# Neural-network predictions for real and hypothetical materials (not calculations)

Q: What does ML-DFT (r2SCAN) give for the Pd₂B/InAlAs₂(110) metal-semiconductor junction?
A: The specific interface energy γ_i is 0.4 J/m^2.

Task: estimate the ML-DFT (r2SCAN) result for the titanium carbide/zinc oxide (10-10) metal-semiconductor junction.
Answer: specific interface energy γ_i -1.6 J/m^2

Q: What does ML-DFT (r2SCAN) give for the IrGa/gallium nitride (10-10) metal-semiconductor junction?
A: The specific interface energy γ_i is 1.2 J/m^2.

Task: estimate the ML-DFT (r2SCAN) result for the ZrPt₃/InAlP₂(001) metal-semiconductor junction.
Answer: specific interface energy γ_i 0.8 J/m^2